Estimates, from a fitted model

For each compound: ML-estimated nanoindentation hardness [GPa]; ML-estimated Debye temperature Θ_D [K]; ML-estimated bulk modulus [GPa]
Zr6Ti: 1.8 273 92
Bi0.78Sb1.22Te3: 0.67 164 38.6
Sr3N2: 3.4 292 61
Ga2GeMgS6: 4.4 299 41.3
PrAs2 (space group I41/amd): 4.2 278 70
K0.8Rb0.2Br: 0.09 159 14.8
Ga2V7Au2Pb5: 3.3 240 95
V0.94Fe0.06: 3.4 410 173